Neural-network predictions for possibly hypothetical materials (not first-principles results).

an ML model of a dielectric-dependent hybrid with spin–orbit coupling gives the junction between KTa0.5Sb0.5O3 and LaScO3, pseudomorphic on GdScO3(001) (remark: this method failed a lab check) an electron barrier from KTa0.5Sb0.5O3 into LaScO3 of 1.67 eV.
an ML model of a dielectric-dependent hybrid with spin–orbit coupling predicts that PbZr0.25Ti0.75O3/PbTiO3 on SrTiO3(001) (remark: this method failed a lab check) has an electron barrier from PbZr0.25Ti0.75O3 into PbTiO3 of 0.04 eV.
an ML model of a dielectric-dependent hybrid with spin–orbit coupling predicts that KTaO3/Ba0.5Sr0.5Sn0.75Ge0.25O3 on Ca0.5Pb0.5Zr0.5Ge0.5O3(001) (remark: this method failed a lab check) has an electron barrier from KTaO3 into Ba0.5Sr0.5Sn0.75Ge0.25O3 of -0.54 eV.
an ML model of a dielectric-dependent hybrid with spin–orbit coupling predicts that the junction between LaAl0.75Y0.25O3 and PbHf0.5Ti0.5O3, pseudomorphic on Sr0.5Pb0.5TiO3(001) (remark: this method failed a lab check) has an electron barrier from LaAl0.75Y0.25O3 into PbHf0.5Ti0.5O3 of -2.14 eV.
an ML model of a dielectric-dependent hybrid with spin–orbit coupling predicts that the junction between Ba0.5Pb0.5ZrO3 and PbHf0.25Ge0.75O3, pseudomorphic on KTaO3(001) (remark: this method failed a lab check) has an electron barrier from Ba0.5Pb0.5ZrO3 into PbHf0.25Ge0.75O3 of -1.00 eV.
an ML model of a dielectric-dependent hybrid with spin–orbit coupling predicts that the junction between BaHf0.25Ti0.75O3 and KTaO3, pseudomorphic on LaScO3(001) (remark: this method failed a lab check) has an electron barrier from BaHf0.25Ti0.75O3 into KTaO3 of 0.17 eV.
an ML model of a dielectric-dependent hybrid with spin–orbit coupling gives β-In0.25Ga1.75O3/β-Al0.25In0.25Ga1.5O3 on β-Al0.25In0.5Ga1.25O3(010) (remark: this method failed a lab check) an electron barrier from β-In0.25Ga1.75O3 into β-Al0.25In0.25Ga1.5O3 of 0.20 eV.
an ML model of a dielectric-dependent hybrid with spin–orbit coupling gives β-In0.5Ga1.5O3/β-Al1.25In0.25Ga0.5O3 on β-Al1.5In0.5O3(010) (remark: this method failed a lab check) an electron barrier from β-In0.5Ga1.5O3 into β-Al1.25In0.25Ga0.5O3 of 1.26 eV.
an ML model of a dielectric-dependent hybrid with spin–orbit coupling predicts that the junction between Ca0.5Pb0.5Zr0.75Ti0.25O3 and PbSnO3, pseudomorphic on LaLuO3(001) (remark: this method failed a lab check) has an electron barrier from Ca0.5Pb0.5Zr0.75Ti0.25O3 into PbSnO3 of -0.81 eV.
an ML model of a dielectric-dependent hybrid with spin–orbit coupling predicts that the junction between KNbO3 and NaTa0.5Sb0.5O3, pseudomorphic on LaScO3(001) (remark: this method failed a lab check) has an electron barrier from KNbO3 into NaTa0.5Sb0.5O3 of 1.21 eV.
an ML model of a dielectric-dependent hybrid with spin–orbit coupling predicts that the junction between PbHf0.25Ti0.75O3 and LaGa0.25Sc0.75O3, pseudomorphic on Sr0.5Ca0.5Zr0.75Ti0.25O3(001) (remark: this method failed a lab check) has an electron barrier from PbHf0.25Ti0.75O3 into LaGa0.25Sc0.75O3 of 2.97 eV.
an ML model of a dielectric-dependent hybrid with spin–orbit coupling predicts that the junction between β-AlGaO3 and β-Al0.25In0.5Ga1.25O3, pseudomorphic on β-Al1.25In0.25Ga0.5O3(010) (remark: this method failed a lab check) has an electron barrier from β-AlGaO3 into β-Al0.25In0.5Ga1.25O3 of -1.47 eV.
an ML model of a dielectric-dependent hybrid with spin–orbit coupling gives the junction between Bi0.5Y0.5Al0.5Lu0.5O3 and SrZr0.5Hf0.5O3, pseudomorphic on La0.5Y0.5Al0.5Sc0.5O3(001) (remark: this method failed a lab check) an electron barrier from Bi0.5Y0.5Al0.5Lu0.5O3 into SrZr0.5Hf0.5O3 of 0.67 eV.
an ML model of a dielectric-dependent hybrid with spin–orbit coupling gives the junction between K0.5Ag0.5NbO3 and NaSbO3, pseudomorphic on PrScO3(001) (remark: this method failed a lab check) an electron barrier from K0.5Ag0.5NbO3 into NaSbO3 of -0.77 eV.
an ML model of a dielectric-dependent hybrid with spin–orbit coupling gives the junction between β-Al1.25In0.5Ga0.25O3 and β-Al0.5Ga1.5O3, pseudomorphic on β-AlIn0.25Ga0.75O3(−201) (remark: this method failed a lab check) an electron barrier from β-Al1.25In0.5Ga0.25O3 into β-Al0.5Ga1.5O3 of -0.27 eV.
an ML model of a dielectric-dependent hybrid with spin–orbit coupling gives PbTiO3/PbHf0.25Ge0.75O3 on LaScO3(001) (remark: this method failed a lab check) an electron barrier from PbTiO3 into PbHf0.25Ge0.75O3 of 0.29 eV.